crystal & symmetry & case & method & remark & result \\
\hline
OsB$_{2}$ contact on Si(111) & - & - & ML-r2SCAN with HSE06 band edges & this method failed a lab check & n-type barrier height 0.6 eV \\
a-S$_{0.66}$Si$_{0.34}$ & - & - & an ML model of a learned potential & - & specific mass 1.8 g/cm³ \\
CrY$_{11}$F$_{36}$ & P1 & - & ML-r²SCAN & - & m$_{h}$* 48 m_0 \\
ZnNaSb(1 2 0) surface & Pbca & - & ML-r²SCAN & - & ionisation energy 3.8 eV \\
Ru$_{2}$BaGe$_{2}$ & P2/m & neutral barium vacancy (V$_\text{Ba}$), at the Ba-rich extreme & ML-r²SCAN & - & energy of formation 3.8 eV \\
Ca0.5Pb0.5GeO3/NaSbO3 on SrTiO3(001) & - & - & an ML model of a dielectric-dependent hybrid with spin–orbit coupling & this method failed a lab check & VBO (first layer − the second layer) 1.8 eV \\
Rh$_{2}$Sn contact on GaAs(001) & - & - & ML-r²SCAN & - & interface energy per unit area 0.6 J m⁻² \\
H$_{35}$C$_{38}$N$_{7}$ & P$\bar{1}$ & - & ML-r2SCAN+rVV10 & - & predicted band-gap energy 2.0 eV \\